Rough figures, taken from calculations and perturbed at random

4H-SiC [P63mc], B on Si's site next to a vacancy of Si
functional: approximate HSE06 hybrid DFT
remark: B_Si–v_Si can rearrange into a lower defect
triple acceptor level (2-/3-) above Ev: 2.82 eV

baddeleyite-type hafnia, Nb_Hf–v_O center
functional: approximate HSE06 hybrid DFT
acceptor level (0/1-) above Ev: 5.27 eV

alpha-quartz silica [P3221, no. 154], H_i–O_i center
functional: approximate HSE06 hybrid DFT
remark: H_i–O_i(-3) may not be converged; at or just beyond a band edge in HSE06
transition level (1-/3-) above Ev: 8.03 eV

beta-gallium(III) oxide, F_O–Zr_Ga center
functional: approximate HSE06 hybrid DFT
remark: F_O–Zr_Ga(0) has rearranged away from the named sites; at or just beyond a band edge in HSE06
transition level (2+/0) above Ev: 4.16 eV

2H-tungsten diselenide, P_Se–v_Se center
functional: approximate HSE06 hybrid DFT
remark: at or just beyond a band edge in HSE06
donor level (1+/0) above Ev: 0.51 eV

diamond-cubic germanium [Fd-3m, no. 227], v_Ge
functional: approximate HSE06 hybrid DFT
remark: at or just beyond a band edge in HSE06
donor level (1+/0) above Ev: 0.48 eV

wurtzite aluminum nitride [P63mc, no. 186], Be_Al–S_N center
functional: approximate HSE06 hybrid DFT
donor level (1+/0) above Ev: 0.35 eV

molybdenite (molybdenum disulphide) [P63/mmc, no. 194], N_S–Ti_Mo center
functional: approximate HSE06 hybrid DFT
double acceptor level (1-/2-) above Ev: 0.65 eV

cubic diamond (carbon), Ge_C–P_C center
functional: approximate HSE06 hybrid DFT
donor level (1+/0) above Ev: 5.05 eV

monoclinic zirconium dioxide, Ge_Zr–Nb_Zr center
functional: approximate HSE06 hybrid DFT
double acceptor level (1-/2-) above Ev: 3.93 eV

monoclinic ordered Hf0.5Zr0.5O2 [Pc, no. 7], Ta_Hf–O_i center, modeled as an ordered alloy
functional: approximate HSE06 hybrid DFT
remark: the host may rearrange around Ta_Hf–O_i(-3)
triple acceptor level (2-/3-) above Ev: 5.5 eV

A-type lanthana, Zr_La–O_i center
functional: approximate HSE06 hybrid DFT
remark: the host may rearrange around Zr_La–O_i(-3)
transition level (1-/3-) above Ev: 5 eV